# Surrogate-model predictions for real and hypothetical materials

Q: What does ML-r²SCAN give for Ca2FeH4 (010) [#62]?
A: The ionisation energy is 2.94 eV.

Q: What does ML-r2SCAN+rVV10 give for barite-type cesium perchlorate (210)?
A: The ionisation energy is 7.73 eV.

Task: estimate the ML-r2SCAN+rVV10 result for Li8As2Te (201) [#12].
Answer: ionisation energy 3.44 eV

Q: What does ML-r²SCAN give for a (01-12)-oriented surface of gallium vanadate (GaVO4) [#152]?
A: The ionisation energy is 8.27 eV.

Q: What does ML-r²SCAN give for Na2Mg2S3 (101) [#96]?
A: The ionisation energy is 4.97 eV.

Task: estimate the ML-r2SCAN+rVV10 result for the (10-3) surface of ZnScInSe4 [P21/m].
Answer: ionisation energy 5.98 eV

Task: estimate the ML-r2SCAN+U result for BiMnAlO5 (001) [#55].
Answer: ionisation energy 5.26 eV

Task: estimate the ML-r2SCAN+rVV10 result for Ca2SnGe3S10 (102) [#121].
Answer: ionisation energy 5.90 eV

Q: What does ML-r2SCAN+U+rVV10 give for the (10-10) surface of RbPO3 [P63/m]?
A: The ionisation energy is 5.97 eV.

Q: What does ML-r2SCAN+rVV10 give for pyrochlore samarium dititanate (210) (remark: 4f levels left out)?
A: The ionisation energy is 6.10 eV.

Task: estimate the ML-r2SCAN+D4 result for the (010) surface of BiCrO3 [P-1].
Answer: ionisation energy 4.23 eV

Q: What does ML-r2SCAN+D4 give for InCr5Se8 (001) [#8]?
A: The ionisation energy is 4.95 eV.

Task: estimate the ML-r²SCAN result for Ca2Hf3O8 (31-1) [#12].
Answer: ionisation energy 6.48 eV

Task: estimate the ML-r²SCAN result for SrHf5O11 (10-2) [#14].
Answer: ionisation energy 6.39 eV

Q: What does ML-r2SCAN+rVV10 give for the (001) surface of Li2Tl2GeTe4 [Ibam]?
A: The ionisation energy is 4.69 eV.

Q: What does ML-r2SCAN+rVV10 give for α-LiFeO2-type lithium indium oxide (001)?
A: The ionisation energy is 5.32 eV.